Surrogate-model predictions

Task: estimate the surrogate r2SCAN+rVV10 result for a Nb (110) (Im3̄m)/CaH₂ (100) (Pnma) junction (remark: this method failed a lab check: work of separation).
Answer: work of interfacial separation 1.82 J/m2

Q: What does surrogate r2SCAN+rVV10 give for P63/m Nb3S4(10-10) on R-3m CaCN2(11-20) (remark: this method failed a lab check: work of separation)?
A: The work of interfacial separation is 1.06 J/m2.